ML-r²SCAN+rVV10 gives the (001) surface of Ca2SeO (I-42d) (from the bulk band edges) an E_vac − E_CBM of 1.32 eV.
ML-r2SCAN meta-GGA gives Ca2Mg4Sn2Pd5 (P42/mcm) a reflectance at 633 nm of 69.0 %.
ML-r²SCAN+rVV10 predicts that Bi6CoTe10 (R-3m) has an effective hole mass parallel to the ab plane of 0.39 m0.
ML-r²SCAN+U predicts that ScV3Bi2O15 (Pnma) has a spontaneous magnetization of 0.004 T.
ML-r2SCAN meta-GGA predicts that Cu3SiAg7S3O16 (I-4) has a spacing between the uppermost valence band and the next one of like spin of 0.030 eV.
ML-r2SCAN meta-GGA predicts that Er3B12Rh9WO39 (R32) has a strongest infrared line wavenumber of 1237 1/cm.
ML-r²SCAN+rVV10 predicts that C12H8S4NiO2 (P-1) has a 44 component of the elastic stiffness tensor in Voigt notation of 9.0 GPa.
ML-r²SCAN+rVV10 and r²SCAN predicts that NaYS2 (R-3m) has a hole Fröhlich coupling constant of 2.29.